Estimated by a model fitted to DFT

formula & symmetry & case & functional & result \\
\hline
hexagonal boron nitride & - & complex of a Cl interstitial defect and Al replacing B & ML-estimated HSE06 & pair binding energy (Fermi level in the middle of the gap, positive = bound) 0.74 eV \\
4H-silicon carbide & - & complex of Sc replacing Si and Cl replacing C & ML-HSE06 & pair binding energy (Fermi level at the valence band maximum, positive = bound) 1.81 eV \\
anatase titania & #141 & complex of Sn replacing Ti and As replacing O & ML-HSE06 & pair binding energy (neutral pair from neutral constituents, positive = bound) 0.16 eV \\
tetragonal germanium oxide & - & complex of Sr replacing Ge and N replacing O & ML-estimated HSE06 & pair binding energy ($\mathrm{N_{O}}^{0}$ + $\mathrm{Sr_{Ge}}^{-}$ ⇌ ($\mathrm{N_{O}}$-$\mathrm{Sr_{Ge}}$)$^{-}$, positive = bound) 0.39 eV \\
2H-tungsten diselenide & - & complex of a Na interstitial defect and C replacing Se & ML-predicted HSE06 & pair binding energy ($\mathrm{C_{Se}}^{2-}$ + $\mathrm{Na_{i}}^{+}$ ⇌ ($\mathrm{C_{Se}}$-$\mathrm{Na_{i}}$)$^{-}$, positive = bound) 1.21 eV \\
polar orthorhombic hafnium dioxide & #29 & complex of Si replacing Hf and Sc replacing Hf & surrogate HSE06 & pair binding energy ($\mathrm{Sc_{Hf}}^{-}$ + $\mathrm{Si_{Hf}}^{0}$ ⇌ ($\mathrm{Sc_{Hf}}$-$\mathrm{Si_{Hf}}$)$^{-}$, positive = bound) 0.19 eV \\
Cu$_{2}$O (dicopper oxide) & #224 & complex of Sc replacing Cu and S replacing O & estimated HSE06 & pair binding energy ($\mathrm{S_{O}}^{0}$ + $\mathrm{Sc_{Cu}}^{+}$ ⇌ ($\mathrm{S_{O}}$-$\mathrm{Sc_{Cu}}$)$^{+}$, positive = bound) 0 eV \\
zinc-blende ZnSe & F-43m & Ga on Zn's site next to Sb on Zn's site & ML-predicted HSE06 & pair binding energy ($\mathrm{Ga_{Zn}}^{+}$ + $\mathrm{Sb_{Zn}}^{+}$ ⇌ ($\mathrm{Ga_{Zn}}$-$\mathrm{Sb_{Zn}}$)$^{2+}$, positive = bound) -0.18 eV \\
hafnon (hafnium orthosilicate) & - & complex of W replacing Hf and Ta replacing Hf & ML-predicted HSE06 & pair binding energy (Fermi level in the middle of the gap, positive = bound) 0.11 eV \\
rhombohedral LaAlO3 & R-3c & In on La's site next to Zn on Al's site & surrogate HSE06 & pair binding energy (Fermi level at the conduction band minimum, positive = bound) 0.14 eV \\
alpha-Al2O3 & R-3c & Ag on Al's site next to interstitial Co & ML-predicted HSE06 & pair binding energy ($\mathrm{Ag_{Al}}^{-}$ + $\mathrm{Co_{i}}^{2+}$ ⇌ ($\mathrm{Ag_{Al}}$-$\mathrm{Co_{i}}$)$^{+}$, positive = bound) 2.03 eV \\
zincblende gallium antimonide & - & complex of a vanadium interstitial defect and a H interstitial defect & ML-HSE06 & pair binding energy (Fermi level at the valence band maximum, positive = bound) 0.16 eV \\
ZB gallium(III) arsenide & - & complex of a Li interstitial defect and a Li interstitial defect & ML-HSE06 & pair binding energy (neutral pair from neutral constituents, positive = bound) -0.12 eV \\
c-silicon & - & complex of a vanadium interstitial defect and a Li interstitial defect & ML-predicted HSE06 & pair binding energy ($\mathrm{Li_{i}}^{+}$ + $\mathrm{vanadium_{i}}^{0}$ ⇌ ($\mathrm{Li_{i}}$-$\mathrm{vanadium_{i}}$)$^{+}$, positive = bound) 0.4 eV \\
wurtzite zinc(II) oxide & - & complex of a Li interstitial defect and a H interstitial defect & ML-predicted HSE06 & pair binding energy ($\mathrm{H_{i}}^{+}$ + $\mathrm{Li_{i}}^{+}$ + 2 e⁻ ⇌ ($\mathrm{H_{i}}$-$\mathrm{Li_{i}}$)$^{0}$, positive = bound) -0.32 eV \\
monoclinic ZrO2 & P21/c & Ag on Zr's site next to interstitial Cr & estimated HSE06 & pair binding energy (Fermi level at the conduction band minimum, positive = bound) 0.27 eV \\
wurtzite aluminum nitride & - & complex of In replacing Al and Cl replacing N & estimated HSE06 & pair binding energy (neutral pair from neutral constituents, positive = bound) 0.6 eV \\
ZrSiO$_{4}$ (zirconium orthosilicate) & #141 & complex of a N interstitial defect and Fe replacing Si & ML-estimated HSE06 & pair binding energy ($\mathrm{Fe_{Si}}^{-}$ + $\mathrm{N_{i}}^{-}$ ⇌ ($\mathrm{Fe_{Si}}$-$\mathrm{N_{i}}$)$^{2-}$, positive = bound) 0.02 eV \\
α-quartz silicon dioxide & #154 & complex of a F interstitial defect and a Si-site vacancy & ML-estimated HSE06 & pair binding energy ($\mathrm{V_{Si}}^{4-}$ + $\mathrm{F_{i}}^{-}$ ⇌ ($\mathrm{V_{Si}}$-$\mathrm{F_{i}}$)$^{5-}$, positive = bound) -1.56 eV \\
wurtzite gallium(III) nitride & - & complex of Ti replacing Ga and Re replacing Ga & ML-HSE06 & pair binding energy (neutral pair from neutral constituents, positive = bound) 0.61 eV \\
beta-Si3N4 & P63/m & Hf on Si's site next to P on N's site & ML-HSE06 & pair binding energy ($\mathrm{Hf_{Si}}^{2-}$ + $\mathrm{P_{N}}^{0}$ ⇌ ($\mathrm{Hf_{Si}}$-$\mathrm{P_{N}}$)$^{2-}$, positive = bound) 0.67 eV \\
diamond-cubic Ge & Fd-3m & Bi on Ge's site next to a vacancy of Ge & ML-estimated HSE06 & pair binding energy ($\mathrm{Bi_{Ge}}^{+}$ + $\mathrm{V_{Ge}}^{2-}$ ⇌ ($\mathrm{Bi_{Ge}}$-$\mathrm{V_{Ge}}$)$^{-}$, positive = bound) 1.48 eV \\
2H-molybdenum(IV) sulfide & - & complex of a K interstitial defect and Hf replacing Mo & surrogate HSE06 & pair binding energy ($\mathrm{Hf_{Mo}}^{-}$ + $\mathrm{K_{i}}^{+}$ ⇌ ($\mathrm{Hf_{Mo}}$-$\mathrm{K_{i}}$)$^{0}$, positive = bound) 0.52 eV \\
zinc-blende GaP & F-43m & Si on Ga's site next to interstitial Na & ML-predicted HSE06 & pair binding energy (Fermi level at the conduction band minimum, positive = bound) -0.09 eV \\
ordered Hf$_{0.5}$Zr$_{0.5}$O$_{2}$ & #7 & complex of Ge replacing Hf and C replacing Hf, alloy with ordered site occupancy & ML-predicted HSE06 & pair binding energy ($\mathrm{C_{Hf}}^{0}$ + $\mathrm{Ge_{Hf}}^{2-}$ ⇌ ($\mathrm{C_{Hf}}$-$\mathrm{Ge_{Hf}}$)$^{2-}$, positive = bound) 1.11 eV \\
beta-gallia & - & complex of Zn replacing Ga and Mo replacing Ga & ML-estimated HSE06 & pair binding energy (neutral pair from neutral constituents, positive = bound) 2.68 eV \\
C (carbon) & #227 & complex of substitutional O and substitutional N & ML-predicted HSE06 & pair binding energy ($\mathrm{N_{C}}^{+}$ + $\mathrm{O_{C}}^{0}$ ⇌ ($\mathrm{N_{C}}$-$\mathrm{O_{C}}$)$^{+}$, positive = bound) 2.51 eV \\
zincblende aluminum arsenide & #216 & complex of a K interstitial defect and an As-site vacancy & surrogate HSE06 & pair binding energy (neutral pair from neutral constituents, positive = bound) 1.97 eV \\
bixbyite indium sesquioxide & - & complex of a Mn interstitial defect and As replacing O & ML-estimated HSE06 & pair binding energy ($\mathrm{As_{O}}^{+}$ + $\mathrm{Mn_{i}}^{2+}$ ⇌ ($\mathrm{As_{O}}$-$\mathrm{Mn_{i}}$)$^{3+}$, positive = bound) 0.62 eV \\
MgO (magnesia) & #225 & complex of a Co interstitial defect and a Cl interstitial defect & ML-predicted HSE06 & pair binding energy (Fermi level at the valence band maximum, positive = bound) -0.99 eV \\
zincblende zinc(II) sulfide & #216 & complex of Si replacing Zn and Ge replacing Zn & ML-estimated HSE06 & pair binding energy ($\mathrm{Ge_{Zn}}^{0}$ + $\mathrm{Si_{Zn}}^{2+}$ ⇌ ($\mathrm{Ge_{Zn}}$-$\mathrm{Si_{Zn}}$)$^{2+}$, positive = bound) 0.36 eV \\